Approximate values from a learned model for possibly hypothetical materials (not simulated directly).

ML-r2SCAN meta-GGA predicts that Zn$_{2}$Sb$_{2}$O$_{2}$Se$_{3}$ in C2/m has a r2SCAN-calculated gap in the absence of spin-orbit effects of 0.8 eV.

ML-r2SCAN meta-GGA gives Al$_{6}$WO$_{12}$ in R-3 a r2SCAN-calculated gap in the absence of spin-orbit effects of 3.4 eV.

ML-r2SCAN meta-GGA gives CsLiGa$_{2}$Br$_{8}$ in P-3 a r2SCAN-calculated gap in the absence of spin-orbit effects of 4.1 eV.

ML-r2SCAN meta-GGA predicts that RbAgTlBr$_{3}$ in P2$_{1}$/m has a r2SCAN-calculated gap in the absence of spin-orbit effects of 2.8 eV.